Every entry in this file is a machine-learned estimate of what the listed functional would return, not a calculated or measured result. Some random noise has been added.

Modelling an interface holding Al impurities at 1.2e15 cm⁻² between platinum(111) and ruthenium dioxide (100) (remark: not checked against measurements) with estimated r²SCAN, one finds that the relaxed adhesion energy (work per area to split the interface, minimized over which surface keeps the impurity) is 3.3 J/m².
In this work, the sequential binding energy (energy with which the preformed neutral cluster holds one further neutral interstitial) for an extra Au atom between lattice sites held at the dopant-decorated vacancy Al2V in diamond cubic silicon (Fd$\bar{3}$m) at the estimated HSE level is about 4.8 eV.
The estimated HSE functional places the binding energy for neutral defects (positive if bound) for the Sc_i-Te_O associate in ceria (CeO2) at -0.5 eV.
Estimated work of separation (relaxed, with the impurity staying on whichever surface gives the lower energy) for Al₃Sc(111) on Sn-terminated zirconium tin carbide (0001) with 7.1 atoms of B per square nanometre where the two meet (remark: this method has passed no lab check, and failed one on pairs that react) (estimated r²SCAN+rVV10): about 1.6 J/m².
The predicted dopant segregation energy (best interface site relative to the semiconductor interior, negative if the interface is preferred) for an extra Mo atom between lattice sites where TiPt₃ meets silicon(001) (remark: an idealized interface), using estimated r²SCAN, is -1.5 eV.
[estimated HSE] The complex binding energy (energy cost of separating the pair) for neutral pair from neutral constituents for Al on Si's site next to interstitial Zr in diamond cubic Si (Fd-3m) is 2.03 eV.
